Estimated by a model fitted to DFT

ML-predicted HSE06 predicts that Mo on the La site beside Ca in place of one La atom in hexagonal La2O3 has an energy gain upon Ca_La(-1) + Mo_La(+1) → Ca_La–Mo_La(0) of 0.25 eV.
ML-HSE06 gives the Al_Si-Pd_Si complex in 4H-SiC (P63mc) a binding energy of the pair in charge state +1 of 0.4 eV.
ML-predicted HSE06 gives an yttrium atom occupying a gallium site beside a Mo_Ga substitution in hexagonal GaN a neutral binding energy of 0.17 eV.
ML-HSE06 predicts that a Ti atom occupying an Al site beside Si at an Al site in θ-Al2O3 (C2/m) has a binding energy (attraction positive) for Si_Al(0) + Ti_Al(-1) → Si_Al–Ti_Al(-1) of 0.51 eV.
ML-estimated HSE06 gives the Nb_Ca-S_F complex in fluorite CaF2 a binding energy for E_F pinned at the conduction band's bottom of 0.53 eV.
surrogate HSE06 predicts that a complex of substitutional S on the O sublattice and Si substituting for O in wurtzite ZnO has an energy released by the reaction S_O(0) + Si_O(+1) → S_O–Si_O(+1) of 0.74 eV.
estimated HSE06 predicts that the first-neighbour pair formed by Cu at a site normally held by W and one Cu atom in an interstitial position in bulk 2H-WS2 has a defect-pair binding energy for Cu_W(-2) + Cu_i(0) → Cu_W–Cu_i(-2) of 1.77 eV.
surrogate HSE06 predicts that S substituting for Si immediately neighbouring an extra Mn atom between lattice sites in diamond cubic Si has a binding energy of the neutral pair of 1.5 eV.
estimated HSE06 gives substitutional arsenic on the nitrogen sublattice next to a lithium interstitial in cubic BN a E_B (neutral) of 0.68 eV.
ML-estimated HSE06 gives Na at a Zr site next to an O vacancy in monoclinic ZrO2 a binding energy of the pair in charge state -1 of 2.13 eV.
ML-estimated HSE06 gives Fe on Si's site next to Sn on Si's site in alpha-quartz SiO2 a E_B (neutral) of 0.18 eV.
surrogate HSE06 hybrid DFT gives Cd on Hf's site next to interstitial vanadium (V, which isn't a vacancy) in monoclinic HfO2 (P21/c) a binding energy (Fermi level at the host's own trapped hole's level, > 0 is attractive) of 0.41 eV.